Properties predicted by machine learning for known or invented materials (not calculations):

With ML-r2SCAN, we obtain for an isolated Ru impurity in Pt (P4132) a dissolution energy from the elemental solute of -0.07 eV.

With ML-r2SCAN, we obtain for an isolated Al impurity in W (Pm-3n) a dissolution energy from the elemental solute of 0.01 eV.